* amorphous Ge51Mg49 oxide: an ML model of a learned potential density 3.5 g/cm³
* Se0.45Sb0.21Te0.18Ge0.16 glass: an ML model of a learned potential density 4.9 g/cm³
* Te0.6Si0.23Ga0.17 glass: an ML model of a learned potential density 4.5 g/cm³
* amorphous As20Si11Ge10Te59: an ML model of a learned potential density 4.9 g/cm³
* Ge0.47Te0.24Se0.22Sb0.07 glass: an ML model of a learned potential density 5.1 g/cm³
* amorphous Ge58Sr29Y13 oxide: an ML model of a learned potential density 4.1 g/cm³
* Se0.71Sb0.15Si0.14 glass: an ML model of a learned potential density 4.2 g/cm³
* silicon scandium oxynitride glass (Si0.75Sc0.25O1.582N0.195): an ML model of a learned potential density 2.6 g/cm³
* Sb0.27Si0.26Se0.25Ge0.22 glass: an ML model of a learned potential density 4.6 g/cm³
* Ga0.68Y0.32Ox glass: an ML model of a learned potential density 4.6 g/cm³
* S0.63Ge0.22Sb0.15 glass: an ML model of a learned potential density 3.1 g/cm³
* amorphous As25Sb8Se56Ge11: an ML model of a learned potential density 4.3 g/cm³